amorphous Cu38Bi31Si19Y12 oxide | ML-r2SCAN (remark: a learned potential made the glass) | static dielectric constant: 16.4
amorphous Ag6Se59Te35 | ML-r2SCAN (remark: a learned potential made the glass) | static dielectric constant: 24.3
melt-quenched amorphous La0.65Nb0.21Al0.14Ox | ML-r2SCAN (remark: a learned potential made the glass) | static dielectric constant: 22.9
melt-quenched amorphous Zn0.62Mg0.16In0.11Ga0.11Ox | ML-r2SCAN (remark: a learned potential made the glass) | static dielectric constant: 12.2
melt-quenched amorphous La0.57Ti0.3Zr0.13Ox | ML-r2SCAN (remark: a learned potential made the glass) | static dielectric constant: 24.5
amorphous Si73Y19N8 oxynitride with 41% N | ML-r2SCAN (remark: a learned potential made the glass) | static dielectric constant: 9.3
amorphous B62Al27Ge7P4 oxide | ML-r2SCAN (remark: a learned potential made the glass) | static dielectric constant: 4.51
amorphous Ni49Mg23Si19Ca9 oxide | ML-r2SCAN (remark: a learned potential made the glass) | static dielectric constant: 9.9
amorphous Si76Y24 oxynitride with 60% N | ML-r2SCAN (remark: a learned potential made the glass) | static dielectric constant: 10.6
amorphous In52Si25P15Te8 oxide | ML-r2SCAN (remark: a learned potential made the glass) | static dielectric constant: 10.4
melt-quenched amorphous TaTiBaOx (Ta:Ti:Ba = 83:13:4) | ML-r2SCAN (remark: a learned potential made the glass) | static dielectric constant: 20.1
melt-quenched amorphous In–Sb–Te–S (10 at.% In, 19 at.% Sb, 56 at.% Te and 15 at.% S) | ML-r2SCAN (remark: a learned potential made the glass) | static dielectric constant: 35.2
amorphous Hf64Ti20La16 oxide | ML-r2SCAN (remark: a learned potential made the glass) | static dielectric constant: 21.6
melt-quenched amorphous As–Te–S (5 at.% As, 50 at.% Te and 45 at.% S) | ML-r2SCAN (remark: a learned potential made the glass) | static dielectric constant: 22.5
melt-quenched amorphous Si0.75Ca0.14Al0.11Ox | ML-r2SCAN (remark: a learned potential made the glass) | static dielectric constant: 5.35
melt-quenched amorphous Zn0.61In0.23Mg0.09Ga0.07Ox | ML-r2SCAN (remark: a learned potential made the glass) | static dielectric constant: 13.1
melt-quenched amorphous Si0.42Ga0.3Sn0.28Ox | ML-r2SCAN (remark: a learned potential made the glass) | static dielectric constant: 8.2
amorphous Si96Co4 oxynitride with 20% N | ML-r2SCAN (remark: a learned potential made the glass) | static dielectric constant: 4.80
melt-quenched amorphous Si0.59Al0.29Zr0.12Ox | ML-r2SCAN (remark: a learned potential made the glass) | static dielectric constant: 5.92
amorphous Al65V29Sc6 oxide | ML-r2SCAN (remark: a learned potential made the glass) | static dielectric constant: 12.1
amorphous As56Sb14Se30 | ML-r2SCAN (remark: a learned potential made the glass) | static dielectric constant: 18.0
amorphous Se21As6Ga47Te26 | ML-r2SCAN (remark: a learned potential made the glass) | static dielectric constant: 15.2
melt-quenched amorphous gallium tin indium oxide (Ga0.48Sn0.34In0.18O1.67) | ML-r2SCAN (remark: a learned potential made the glass) | static dielectric constant: 13.6
melt-quenched amorphous Zn0.49Sn0.4In0.06Ge0.05Ox | ML-r2SCAN (remark: a learned potential made the glass) | static dielectric constant: 14.4
melt-quenched amorphous Si-Ba-O-N (cation ratio Si:Ba = 87:13, N/(N+O) = 0.37) | ML-r2SCAN (remark: a learned potential made the glass) | static dielectric constant: 7.26
melt-quenched amorphous tellurium germanium oxide (Ge/(Te+Ge) = 0.35) | ML-r2SCAN (remark: a learned potential made the glass) | static dielectric constant: 15.4
melt-quenched amorphous Si0.59Lu0.23Ti0.18Ox | ML-r2SCAN (remark: a learned potential made the glass) | static dielectric constant: 8.0
amorphous Mo62Si38 oxynitride with 19% N | ML-r2SCAN (remark: a learned potential made the glass) | static dielectric constant: 10.7
melt-quenched amorphous Sn–C (53 at.% Sn and 47 at.% C, mass density 2.469 g cm⁻³) | ML-r2SCAN (remark: a learned potential made the glass) | static dielectric constant: 20.3
melt-quenched amorphous zinc indium gallium oxide (Zn0.68In0.25Ga0.07O1.16) | ML-r2SCAN (remark: a learned potential made the glass) | static dielectric constant: 13.4
melt-quenched amorphous Ga–In–Se–S (21 at.% Ga, 11 at.% In, 39 at.% Se and 29 at.% S) | ML-r2SCAN (remark: a learned potential made the glass) | static dielectric constant: 12.6
melt-quenched amorphous Zr–As–Se–S (6 at.% Zr, 45 at.% As, 45 at.% Se and 4 at.% S) | ML-r2SCAN (remark: a learned potential made the glass) | static dielectric constant: 12.7